Machine-learning estimates, not calculations

Ge, pair made of a substitutional Au dopant and the Cu interstitial (Au_Ge–Cu_i) by ML-estimated DFT-HSE06 -> binding energy of the complex (> 0 is attractive) for neutral defects 1.2 eV
SiC in F-43m, diffusion of C-site Sn via C vacancies, 3C, q = -2 by ML-estimated DFT-r2SCAN -> migration barrier 5.29 eV
ZrSiO4 in I41/amd, Be on Si's site next to a vacancy of O by estimated DFT-HSE06 -> binding energy of the complex (> 0 is attractive) for Be_Si′′ + V_O^× → (Be_Si–V_O)′′ 0.2 eV
cubic BAs in F-43m, Al on B's site next to Mn on B's site by surrogate DFT-HSE06 -> binding energy of the complex (> 0 is attractive) for neutral defects 0.01 eV